# Surrogate-model predictions

Calculations on amorphous ZrO₂ covered by FeOs with ML-r²SCAN (remark: a learned potential made the glass; this method failed a lab check) yield a WF_eff of 4.48 eV. With ML-r²SCAN, we obtain for a neutral Y vacancy in TiYSi (space group Pnma) (Y-rich) an E_form of 2.97 eV. With ML-r²SCAN, we obtain for the (11-20) surface of Zn3PbO4 (space group R3m) a specific surface energy of 0.67 J/m^2. With ML-r2SCAN+rVV10 with HSE06 band edges, we obtain for AlGaN₂(100) [wurtzite (11-20)] contacted by AuSn₄(010) (remark: this method failed a lab check) an electron injection barrier of 1.87 eV.